Rough figures, taken from calculations and perturbed at random

compound, symmetry, case, functional, remark, result
HfZrO4, Pc, "1NN complex of substitutional Sc on the Hf site with an empty O lattice site, an ordered alloy", approximate HSE06, -, fixed-charge binding energy for Sc_Hf(-1) + v_O(-1) → Sc_Hf–v_O(-2) 0.25 eV
wurtzite GaN, P63mc, substitutional Li on the Ga sublattice next to a Zn_Ga substitution, approximate HSE06, the host may rearrange around Li_Ga–Zn_Ga(0), fixed-charge binding energy (q = 0) 0.68 eV
monoclinic ZrO2, -, substitutional yttrium on the zirconium sublattice next to a F_i interstitial, approximate HSE06, Y_Zr–F_i(0) can rearrange into a lower defect; the host may rearrange around Y_Zr–F_i(0); Y_Zr–F_i can rearrange into a lower defect; the host may rearrange around F_i(0); F_i can rearrange into a lower defect, binding energy with pair and constituents neutral 2.11 eV
Si-I, -, Sn on Si's site next to interstitial N, approximate HSE06, -, binding energy evaluated at the valence band's top 0.5 eV
monoclinic HfO2, P21/c, Si atom occupying a Hf site beside La replacing a Hf atom, approximate HSE06, -, "complex binding energy, La_Hf(0) + Si_Hf(0) → La_Hf–Si_Hf(0) 1.39 eV"
hexagonal BN, -, nearest-neighbor pair of a B vacancy and Mg at a B site, approximate HSE06, Mg_B–v_B(0) can rearrange into a lower defect; Mg_B–v_B(0) has rearranged away from the named sites; Mg_B–v_B can rearrange into a lower defect; v_B can rearrange into a lower defect, neutral binding energy 3.13 eV
alpha-quartz SiO2, P3221, carbon substituting for oxygen paired with a sulfur atom occupying an oxygen site, approximate HSE06, C_O–S_O(+3) may not be converged, pair binding energy at total charge +3 0.22 eV
theta-Al2O3, -, substitutional Hf on the Al site adjacent to interstitial H, approximate HSE06, -, fixed-charge binding energy for Hf_Al(+1) + H_i(+1) → Hf_Al–H_i(+2) -0.6 eV
3C-SiC, F-43m, B substituting for C in the first coordination shell of a single B atom replacing C, approximate HSE06, -, binding energy (positive if they attract) (Fermi level at the valence band's top) 0.51 eV